Machine-learning estimates, not calculations

With ML-estimated HSE06, we obtain for a single Sc atom replacing Zr and a single O interstitial on neighbouring sites in monoclinic ZrO2 (remark: shallow levels aren't counted) a CBM-referenced depth of ε(-1/-3) of 2.53 eV. With ML-estimated HSE06, we obtain for a complex of Be on the C sublattice and one Fe atom in an interstitial position at nearest-neighbour separation in cubic diamond (C) (remark: shallow levels aren't counted) a distance of the +1/0 level below the conduction band of 3.91 eV. Calculations on the Fe_i-H_i complex in monoclinic HfO2 with surrogate HSE06 (remark: shallow levels aren't counted) yield a distance of the -1/-2 level below the conduction band of 0.06 eV. With estimated HSE06, we obtain for the 1NN complex of the Ni_i defect with Ta occupying one Ga site in wurtzite GaN (remark: shallow levels aren't counted) a transition level below conduction band (+2/+1) of 0.87 eV. Calculations on Te on O's site next to a vacancy of Al in α-Al2O3 with surrogate HSE06 (remark: shallow levels aren't counted) yield a transition level below conduction band (+4/+3) of 7.76 eV. Calculations on the Sn_Si-V_C pair in 4H-SiC with ML-estimated HSE06 (remark: shallow levels aren't counted) yield a charge transition level (-1/-2) below the conduction band minimum of 0.32 eV. Calculations on fluorine replacing an arsenic atom beside chlorine at an arsenic site in zinc-blende AlAs with surrogate HSE06 (remark: shallow levels aren't counted) yield a transition level below conduction band (+4/+2) of 1.91 eV. With surrogate HSE06, we obtain for Al on In's site next to Ta on In's site in zinc-blende InP (remark: shallow levels aren't counted) a +2/+1 thermodynamic level below the CBM of 0.38 eV. With ML-estimated HSE06, we obtain for the Be_i defect in the first coordination shell of substitutional Mg on the Ge site in quartz-type GeO2 (remark: shallow levels aren't counted) a charge transition level (+1/0) below the conduction band minimum of 3.56 eV. Calculations on a N_S substitution paired with a missing sulfur atom in 2H-MoS2 (P63/mmc) with ML-HSE06 (remark: shallow levels aren't counted) yield a -1/-2 level below the conduction band minimum of 0.41 eV. Calculations on the Sc_Ga-Co_i complex in In0.5Ga0.5As, with In and Ga in alternate (001) planes (the real alloy is mostly random) with ML-HSE06 (remark: shallow levels aren't counted) yield a E_C − ε(+2/+1) of 0.59 eV. With ML-HSE06, we obtain for the Co_i defect paired with Be at an interstitial site at nearest-neighbour distance in tetragonal SrTiO3 (remark: shallow levels aren't counted) a +4/+3 thermodynamic level below the CBM of 1.46 eV.